Estimates, from a fitted model

ML-estimated average volume per atom [Å³/atom]
LiNpKS3: 23.9
Zn3UAs4O8F8: 14.54
Rh3U3Cl18O14: 22.7
ThNa3F7: 13.61
UFe2Si2: 15.05
Th11Ru11.4S0.6C18: 15.16
MoNp2Cl2O7: 17.01
Li2.1Na0.9U7P5O35: 14.62
NpSi5: 17.76
U(FeGe)6: 13.99
Np3H2OF12: 13.04
ThCs2Sb3Se9: 32.6
RbAmVRuO7: 15.25
Li2(US2)3(As2S7)2: 24.7
UBaSi: 30.1
LaBUO6: 13.71